Estimated by a model fitted to DFT

* I4/m Zr5Te4(110) on Fm-3m InTe(111): ML-predicted r²SCAN+rVV10 ideal work of separation 0.72 J/m^2
* In(101) deposited on antifluorite-type Na2O(111): ML-predicted r²SCAN+rVV10 (remark: this method failed a lab check: a work of adhesion's change between two substrates) ideal work of separation 0.59 J/m^2